All values below are estimates from a machine-learned model of what the named method would give, not calculations or measurements. Some random noise has been added.

Using estimated DFT (r2SCAN), we find that the dopant segregation energy (best interface site relative to the semiconductor interior, negative if the interface is preferred) for a single tellurium atom replacing Si at the interface between MoN and Si (001) (remark: an idealized interface) is -1.7 eV.
If estimated DFT (r2SCAN) is used for one selenium atom in place of a host Si atom at the boundary between SiGe (110) and a film of TiAl (L10) (remark: an idealized interface), the resulting segregation energy (energy change on moving the dopant from inside the semiconductor to its most stable interface site) is -2.3 eV.
With estimated DFT (r2SCAN), the interface segregation energy (referenced to the dopant inside the semiconductor, negative if the best interface site attracts it) for the Mo_i defect in the interfacial region of V3Ge (relaxed from COD 1538974)/SiGe (001) (remark: an idealized interface) is about -2.20 eV.
If you need the segregation energy (final minus initial energy as the dopant leaves the semiconductor interior for the best interface site) for TiRh3 (relaxed from COD 1537861) on SiGe (110) with an interstitial niobium atom at the interface (remark: an idealized interface), estimated DFT (r2SCAN) gives -2.0 eV.
